formula; space group; system; method; remark; result
Ca2Sb2Te5; I4mm; -; ML-r²SCAN; -; conduction-band effective mass 0.15 m₀
a-Si0.57Te0.43O2; -; -; ML-r2SCAN+rVV10; a learned potential made the glass; formation energy relative to the pure elements -2.1 eV per atom
CuAl3TeS4; C2; (001) surface; ML-r²SCAN; -; E_surf 0.5 J/m2
amorphous SiO2/HfO2 gate stack with 50% La–50% Nb oxide dipole layer; -; -; ML-r²SCAN; "a learned potential made the glass; this method failed a lab check; the HfO2 is largely crystalline"; threshold voltage shift -0.37 V
BaCa3La2BeSe8; I-42m; Ni(Ca); ML-HSE06; further charges may be stable; (0/-) acceptor level above the valence band 1.4 eV
amorphous SiO2/HfO2 with an oxide layer of 75% Po and 25% Dy; -; -; ML-r²SCAN; "a learned potential made the glass; this method failed a lab check; the HfO2 is largely crystalline"; threshold voltage shift -0.79 V
Ga5Ge2; C2/m; (110)-oriented surface; ML-RPBE; -; adsorption energy of CO calculated with the RPBE functional -0.1 eV
Tl2ZrW3O12; R-3m; -; ML-HSE06; -; estimated band gap Eg 3.8 eV
Ce2Gd4Te9; Pm; -; ML-HSE06+D3; -; estimated band gap Eg 0.7 eV
cubic CdS(110) on a NdB3O6(10-1) substrate; -; -; ML-r2SCAN+rVV10; this method failed a lab check; ideal work of separation 0.4 J/m2
YZrSb; P4/nmm; -; ML-r2SCAN+rVV10; -; modulus of rigidity 46 GPa
NiSn3Se6; R-3; Ni_Sn–Sn_Ni double antisite, charge: 0; ML-r²SCAN; -; total energy change on exchanging the positions of two nearby atoms 1.0 eV